These notes report only estimates from a machine-learned model of what the named methods would give, not calculations or measurements. Some random noise has been added.

If ML-estimated HSE06 is used for Cl on a host lattice site directly beside the Ta_Si substitutional defect in Si (Fd-3m), the resulting defect-pair binding energy (all species neutral, positive for attraction) is 2.2 eV.
Method: ML-estimated HSE06; property: total association energy (energy released when the vacancy and all dopants come together, all species neutral); structure: a single SnSi2V defect in germanium; value: 1.20 eV.
The ML-estimated HSE06 capture energy (drop in energy on adding one neutral interstitial to the neutral cluster) for a monovacancy with one Sn substituted in its first shell in germanium after capturing a single Mo interstitial is 2.3 eV.
What does ML-estimated HSE06 give for the pair binding energy of Hf at an interstitial site next to a single Ti interstitial in Si (remark: all defects neutral)? 1.2 eV.
The ML-estimated HSE06 functional places the defect-defect binding energy for Nb substituting for Si in the first coordination shell of F occupying one Si site in SiGe (F-43m) (remark: all defects neutral) at 1.6 eV.
Checked the ML-estimated HSE06 overall binding energy for a vacancy with four N on neighbouring lattice sites in Ge (remark: all defects neutral) and got 7.2 eV.
The table lists the ML-estimated HSE06 incremental interstitial binding energy for one N atom in an interstitial position bound to a dopant-vacancy complex of composition GaV in silicon (remark: all defects neutral) as about 4.86 eV.
Modelling the Te2V cluster in germanium with a single O interstitial attached with ML-estimated HSE06, one finds that the attachment energy (one extra neutral interstitial joining a neutral cluster, positive if bound) is 1.52 eV.
Note that the ML-estimated HSE06 pairwise binding energy for the first-neighbour pair formed by Be substituting for Ge and one Li atom in an interstitial position in germanium (remark: all defects neutral) is 1.33 eV.
The value we adopt for the ML-estimated HSE06 binding energy (separated minus paired, all defects neutral) of the O_i defect trapped at the Si vacancy in SiGe is 1.38 eV.
If you need the binding energy (cost of moving the two defects far apart, all species neutral) for a pair of adjacent defects in SiGe, ordered as zinc blende (the real alloy is random) comprising the Cr interstitial and a single Ni atom replacing Ge, ML-estimated HSE06 gives about 1.8 eV.
ML-estimated HSE06 predicts the overall cluster binding energy (all species neutral, positive when more stable than the fully separated parts) for the dopant-decorated vacancy AlGeV in Si to be 2.3 eV.
As for a substitutional W atom as a nearest neighbour of a single Mo interstitial in Ge (Fd-3m), the pair dissociation energy (energy needed to split the neutral pair into isolated neutral defects) with ML-estimated HSE06 comes out at 2.3 eV.
For a system consisting of SiGe (F-43m) with B at a site normally held by Si sitting right next to substitutional Nb on the Ge site, the ML-estimated HSE06 binding energy (energy released when two neutral defects form a neutral pair) is 2.0 eV.
